ML estimates for possibly hypothetical materials (not first-principles results)

ML-r2SCAN meta-GGA run on Ca12Zn9Ag9Pt7Au2 (C2) finished: ε2 at 0.75 eV excluding the intraband (Drude) term = 57
ML-r2SCAN meta-GGA run on La2Ni3N4 (P-4m2) finished: ε2 at 0.75 eV excluding the intraband (Drude) term = 18.8